Surrogate-model predictions

crystal; theory; remark; ideal work of separation (W_sep) [J/m²]
HfO2(10-1) (P21/c) covered by Ni3C(01-12) (R-3c); surrogate r2SCAN+rVV10; this method failed a lab check: work of separation; 1.67
BaMg2P2(10-11) (P-3m1) covered by HfO2(100) (P42/nmc); surrogate r2SCAN+rVV10; -; 0.96
P6/mmm BaAg5(10-10) on C2/c SrAl4O7(100); surrogate r2SCAN+rVV10; this method failed a lab check: work of separation; 0.98
CdSe(110) (F-43m) covered by CuGaTe2(110) (I-42d); surrogate r2SCAN+rVV10; -; 0.93